Machine-learning estimates, not calculations

ML-predicted r²SCAN+rVV10 predicts that a ZrB2 (0001) [P6/mmm]/Sb (0001) [R-3m] junction has an ideal work of separation (W_sep) of 2 J m-2. ML-predicted r²SCAN+rVV10 predicts that a Sr2NI (0001) [R-3m]/La3TaO7 (110) [Cmcm] junction has an ideal work of separation (W_sep) of 0.5 J m-2. ML-predicted r²SCAN+rVV10 gives a Mo2N (001) [I4_1/amd]/NiB (111) [Cmcm] junction an ideal work of separation (W_sep) of 3.2 J m-2. ML-predicted r²SCAN+rVV10 gives an AlAs (100) [F-43m]/AlP (100) [F-43m] junction an ideal work of separation (W_sep) of 2.9 J m-2. ML-predicted r²SCAN+rVV10 predicts that Pnma Ca2SiO4(010) on P3121 GeO2(10-10) has an ideal work of separation (W_sep) of 2.6 J m-2. ML-predicted r²SCAN+rVV10 gives a TmAu (110) [Pm-3m]/GaN (11-20) [P6_3mc] junction (remark: this method failed a lab check: work of separation) an ideal work of separation (W_sep) of 2.2 J m-2. ML-predicted r²SCAN+rVV10 gives a NiSb (10-10) [P6_3/mmc]/NbB (010) [Cmcm] junction an ideal work of separation (W_sep) of 2.9 J m-2. ML-predicted r²SCAN+rVV10 predicts that a MgB9N (0001) [R-3m]/B6O (0001) [R-3m] junction has an ideal work of separation (W_sep) of 4.7 J m-2. ML-predicted r²SCAN+rVV10 predicts that Fm-3m ScSe(100) on I4/mcm Ir3Si(001) has an ideal work of separation (W_sep) of 3.4 J m-2. ML-predicted r²SCAN+rVV10 gives a TiB2 (0001) [P6/mmm]/IrGe (011) [Pnma] junction an ideal work of separation (W_sep) of 4.7 J m-2. ML-predicted r²SCAN+rVV10 predicts that Y (0001) in contact with BaWO4 (101) (scheelite structure) (remark: this method failed a lab check: a work of adhesion's change between two substrates) has a separation work of 1 J m-2. ML-predicted r²SCAN+rVV10 predicts that a Pd2Si (10-10) [P-62m]/V (110) [Im-3m] junction has an ideal work of separation (W_sep) of 4.3 J m-2.